Rough figures, taken from calculations and perturbed at random.

System: a N interstitial next to a N interstitial (N_i–N_i) in alpha-gallium mononitride; functional: approximate HSE06; binding energy (EF at the VBM, positive means attraction): about 1.1 eV.
Entry for P at the N position next to S at the N position (PN–SN) in wurtzite gallium mononitride (P63mc, No. 186): approximate r2SCAN lowest total energy found for defects 4.5 Å apart minus that of the nearest pair in the +1 charge state = about 0.1 eV.
Turning to Ge migration by the interstitial mechanism in CaF2 (Fm-3m, fluorite-type, charge +2) (remark: r2SCAN's barrier changed by -0.34 eV from the smaller supercell to the larger, so it may not be converged in the cell's size), the approximate HSE06 migration barrier for 3D diffusion amounts to 1.83 eV.
The predicted binding energy (neutral pair from neutral constituents, positive means attraction) for Al on Hf's site next to Zr on Hf's site in monoclinic HfO2 (P21/c), using approximate HSE06, is about 0.21 eV.
Next is Ge at the Zr position next to an O vacancy (GeZr–VO) in m-zirconium(IV) oxide, where approximate r2SCAN puts the lowest total energy found for defects 4.57 Å apart minus that of the nearest pair in the +2 charge state at about 1.10 eV.
System: Zr on La's site next to interstitial H in hexagonal La2O3 (P-3m1); functional: approximate HSE06; binding energy (EF at the CBM, positive means attraction): about 0.56 eV.
With the approximate HSE06 functional, the metastable (2-/-) double acceptor level below the conduction band for Ga vacancy in InGaZnO4 (P2/m, an ordered alloy) (remark: v_Ga can rearrange into a lower defect) works out to 1.46 eV.
Note on the phosphorus impurity occupying silicon site 2 in plane 4, surrounded by 4 Si, at an amorphous Co0.50Si0.50 contact on silicon (sample 1): electron Schottky barrier shift ΔφBn with approximate HSE06 + SOC is about -0.80 eV.
[approximate r2SCAN] The segregation energy from bulk Si for gallium occupying Ge or Si lattice sites at the interface of Si0.5Ge0.5 on (111)-oriented silicon (0.65×10¹⁴ per cm²) (remark: the alloy is an ordered stand-in) is about -0.2 eV.
Modelling Ge migration by the vacancy mechanism in BAs (F-43m, zinc-blende, on B's site, paired with a vacancy of B, charge -2) with approximate r2SCAN, one finds that the highest saddle-point energy for solute jumps is about 2.25 eV.
Checked the approximate PBE0 (2-/-) double acceptor level above the valence band for Al at the Hf position next to Ti at the Hf position (AlHf–TiHf) in o-hafnium(IV) oxide (Pca21, No. 29) and got 4.6 eV.
For Al at the Hf position next to S at the O position (AlHf–SO) in monoclinic hafnium(IV) oxide (P21/c, No. 14) (remark: a level of Al_Hf–S_O may be missing), the approximate r2SCAN binding energy (Al_Hf^{-} + S_O^{0} → (Al_Hf–S_O)^{-}, positive means attraction) is 1.07 eV.
The approximate PBE0 number for the (0/3+) transition level above the valence band of C on N's site next to Y on Al's site in wurtzite AlN (P63mc) is about 1.3 eV.
Using approximate HSE06 (Ansatz, on a learned potential's structure, coarse mesh), we find that the grain boundary segregation energy per defect for a (11-23) grain boundary in Ru, second form, with its roomy atom taken out and its tight atom taken out is -1.6 eV.
Approximate r²SCAN (VASP, relaxed) | the carbon impurity occupying germanium site 1 in plane 3, surrounded by 4 Ge, at an amorphous Ni0.50Ge0.50 contact on germanium (sample 1) | electron Schottky barrier shift ΔφBn | -0.1 eV
Within approximate r²SCAN+rVV10 with HSE06 band edges, the ΔEv (film relative to the substrate) for an orthorhombic Sr3Sn2O7(100)/cubic GaAs(100) junction comes to -3.16 eV.
At the approximate r2SCAN level, the highest saddle-point energy for solute jumps for vacancy-mediated Sc diffusion on the Zr sublattice in zirconium(IV) oxide (ZrO2) (P21/c, No. 14, monoclinic, -5 charge state) (remark: The guest and the vacancy have formal charges of one sign, so they may repel, and be kept together only by the definition) is 2.36 eV.
Approximate r2SCAN predicts the E_mig along [0 1 0] for interstitial Li diffusion in indium gallium zinc oxide (InGaZnO4) (P2/m, No. 10, ordered crystalline, +1 charge state) to be about 0.4 eV.
